Surrogate-model predictions

According to estimated HSE06, Ti on Hf's site next to interstitial Mn in ferroelectric orthorhombic HfO2 has a complex binding energy, Ti_Hf(-2) + Mn_i(-2) → Ti_Hf–Mn_i(-4) of -0.03 eV.